crystal; symmetry; system; functional; remark; E_vac − E_VBM [eV]
SrIn₂GeO₆; I4₁/acd, tetragonal; (1 1 2) surface, from the bulk band edges; ML-r2SCAN meta-GGA; -; 6.76
Ta₂BiSbPb₂O₁₂; P3̄1c, trigonal; (0001) surface, from the bulk band edges; ML-HSE06 hybrid DFT; -; 5.80
ZnBeTe₂; Pna2₁, orthorhombic; (1 0 0) surface, from the bulk band edges; ML-r2SCAN+rVV10; -; 5.35
Cd5SeS4; I4/mmm; (112) surface, from the bulk band edges; ML-r2SCAN meta-GGA; -; 5.68
BaDyAgTe3; P21; (10-1) surface, from the bulk band edges; ML-HSE06 hybrid DFT; 4f levels left out; 4.16
Sr2MgWO6; P21/c; (010) surface, from the bulk band edges; ML-r2SCAN+U; -; 6.86
germanium(II) sulfide (GeS); Pnma, orthorhombic; (0 0 1) surface, from the bulk band edges; ML-r2SCAN+rVV10; -; 5.06
SiGeF8; I-4; (100) surface, from the bulk band edges; ML-HSE06 hybrid DFT; -; 12.06
Ac₂ScN₃; C2/c, monoclinic; (1 1 1̄) surface, from the bulk band edges; ML-r2SCAN meta-GGA; -; 2.71
BaSr₂GaO₄F; I4/mcm, tetragonal; (1 1 2) surface, from the bulk band edges; ML-HSE06 hybrid DFT; -; 4.78
strontium molybdate(VI) (SrMoO₄); I4₁/a, tetragonal; (1 0 0) surface, from the bulk band edges; ML-r2SCAN meta-GGA; -; 7.63
CsN; Immm; (121) surface, from the bulk band edges; ML-HSE06 hybrid DFT; -; 2.03